Estimated by a model fitted to DFT

fcc Co(100) grown on tetragonal MnPd(001) by ML-estimated r2SCAN+rVV10 => work of separation 4.4 J/m²
α-MoGe2(101) grown on monoclinic BiVO4(010) by ML-estimated r2SCAN+rVV10 (remark: this method failed a lab check: work of separation) => work of separation 1.12 J/m²